Ca6YAgIrPt3 (P31m, no. 157)
functional: ML-r2SCAN
estimated VBM–CBM gap: 0.0 eV

InW2 (C2, no. 5)
functional: ML-r2SCAN
average linear thermal expansion coefficient at 300 K: 7 ×10⁻⁶ K⁻¹

La3CoTi (C2/m), (100) surface
functional: ML-r2SCAN
WF: 2.7 eV

CaHfO3/SrZrO3 heterojunction, coherently strained to (001)-oriented LaScO3
functional: an ML model of a dielectric-dependent hybrid + spin-orbit coupling
remark: this method failed a lab check
CBO (SrZrO3 − CaHfO3): -0.8 eV